Machine-learning estimates, not calculations

* NdGa2(10-12) on a Ta2Ni(110) substrate: ML-r2SCAN+rVV10 work of separation W_sep 3.64 J m⁻²